{"compound": "K29RaSr14Sn7P29", "space_group": "No. 160", "method": "ML-r²SCAN+rVV10", "electron effective mass [electron masses]": 0.38}
{"compound": "NaBa3MoO6", "space_group": "C2/c", "method": "ML-r²SCAN+U", "electron effective mass [electron masses]": 1.95}
{"compound": "BaCaF2Cl2", "space_group": "No. 99", "method": "ML-r2SCAN meta-GGA", "electron effective mass [electron masses]": 0.60}
{"compound": "PaBr5", "space_group": "No. 15", "method": "ML-r²SCAN+rVV10", "electron effective mass [electron masses]": 22.4}